Estimated by a model fitted to DFT

ML-predicted HSE06 gives B on Si's site next to Sc on Si's site in α-quartz SiO2 a binding energy (positive if they attract) (between neutral defects) of 1.49 eV.